an ML model of a learned potential predicts that amorphous Mg64Al29Sc7 oxide has a density of 3.0 g/cm^3.

ML-HSE06 on a learned potential's paths gives Ba diffusion via vacancies in BaTa(AsO4)2 (C2/m, no. 12) (ion charge: 2, path: the easiest) a diffusion barrier of 1.6 eV.

ML-GGA-PBEsol gives Gd4GePt3Se4 (I4mm, no. 107) a room-temperature resistivity of 49 uOhm cm.

ML-r2SCAN meta-GGA predicts that Ru11Al2Si9 (R-3m, no. 166) has a formation energy from the elements of -0.7 eV/atom.

ML-r2SCAN meta-GGA predicts that ZnBe7O8 (P-42m, no. 111) has an ε∞ of 3.1.

ML-r2SCAN meta-GGA predicts that KNaCu4 (F-43m, no. 216) has a formation energy from the elements of 0.2 eV/atom.

ML-r2SCAN meta-GGA gives HfFe3Sn2 (P63/mmc, no. 194) a shear modulus of elasticity of 47 GPa.

ML-r²SCAN+U predicts that SnMn(BO3)2 (P-1) (at 300 K) has an isotopically pure lattice thermal conductivity of 10 W/(m·K).

ML-r2SCAN meta-GGA predicts that CsPtCu5P2 (P4/mmm, no. 123) has a Drude plasma energy ħΩ_p of 3.8 eV.

ML-r2SCAN meta-GGA gives ORh7 (C2/m, no. 12) an incompressibility of 266 GPa.

ML-r²SCAN+rVV10 with HSE06 band edges predicts that a W(110) [Im-3m]/Ba2In2O5(100) [Ima2] stack (remark: this method failed a lab check) has a φBn of 0.3 eV.

an ML model of a dielectric-dependent hybrid with spin–orbit coupling gives the junction between SrxPb1−xSnO3 (x = 0.5) and BaxSr1−xZrO3 (x = 0.5) on SrTiO3(001) (remark: this method failed a lab check) a conduction band offset Ec(Ba0.5Sr0.5ZrO3) − Ec(Sr0.5Pb0.5SnO3) of 1.1 eV.